Estimated by a model fitted to DFT

Formula & Theory & Remark & Result \\
\hline
cubic LaRh$_{2}$(111) on orthorhombic OsAs$_{2}$(010) & ML-r²SCAN+rVV10 & this method failed a lab check: work of separation & ideal work of separation (W$_{sep}$) 2.54 J m⁻² \\
I-42m Cu2CdSiTe4(110) on Cmcm BaZnOS(110) & ML-r²SCAN+rVV10 & - & ideal work of separation (W$_{sep}$) 0.73 J m⁻² \\
Pm-3m Ti3AlN(100) on P-3m1 Ta2C(01-11) & ML-r²SCAN+rVV10 & - & ideal work of separation (W$_{sep}$) 4.01 J m⁻² \\
Pnma ZrPtGe(001) on Cmcm HfTe5(010) & ML-r²SCAN+rVV10 & - & ideal work of separation (W$_{sep}$) 1.2 J m⁻² \\
hexagonal Ru(0001) on TiO$_{2}$(101) (I4$_{1}$/amd) & ML-r²SCAN+rVV10 & this method failed a lab check: work of separation & ideal work of separation (W$_{sep}$) 1.33 J m⁻² \\
P213 RhSi(110) on P31c Si3N4(10-10) & ML-r²SCAN+rVV10 & this method failed a lab check: work of separation & ideal work of separation (W$_{sep}$) 1.96 J m⁻² \\
Si$_{2}$N$_{2}$O(110) (sinoite type)–Al$_{3}$Sc(111) interface & ML-r²SCAN+rVV10 & this method failed its lab check & separation work 1.88 J m⁻² \\
P63/mmc V2AlC(0001) on P3121 GeO2(01-11) & ML-r²SCAN+rVV10 & this method failed a lab check: work of separation & ideal work of separation (W$_{sep}$) 3.75 J m⁻² \\
hexagonal Zr$_{5}$Si$_{3}$(0001) on hexagonal Cd(0001) & ML-r²SCAN+rVV10 & - & ideal work of separation (W$_{sep}$) 2.3 J m⁻² \\
tetragonal Mn$_{2}$Au(001) on orthorhombic RuB$_{2}$(110) & ML-r²SCAN+rVV10 & - & ideal work of separation (W$_{sep}$) 3.73 J m⁻² \\
cubic LaRu$_{2}$(111) on cubic KBr(110) & ML-r²SCAN+rVV10 & this method failed a lab check: work of separation & ideal work of separation (W$_{sep}$) 0.56 J m⁻² \\
Au(001) on B-ended W2B(001) (CuAl2 structure) & ML-r²SCAN+rVV10 & this method has passed no lab check, and failed one on pairs that react & separation work 2.75 J m⁻² \\